Machine-learning estimates, not calculations

Q: What does ML-predicted DFT-HSE06 give for a nearest-neighbor Hf_{Al}–P_{O} pair in θ-aluminium oxide (C2/m) (remark: shallow levels aren't counted)?
A: The trap level Et − Ev (4+/2+) is 0.86 eV.

Task: estimate the estimated DFT-HSE06 result for a nearest-neighbor C_{O}–Co_{i} pair in monoclinic hafnium dioxide (P2_1/c) (remark: shallow levels aren't counted).
Answer: acceptor ionization energy (0/-) 3.45 eV

Task: estimate the ML-estimated DFT-HSE06 result for a nearest-neighbor C_{i}–Na_{i} pair in 4H-silicon carbide (remark: shallow levels aren't counted).
Answer: trap level Et − Ev (3+/2+) 0.32 eV

Task: estimate the ML-DFT-HSE06 result for a nearest-neighbor In_{Al}–Si_{Al} pair in w-aluminum nitride (remark: shallow levels aren't counted).
Answer: trap level Et − Ev (+/-) 5.34 eV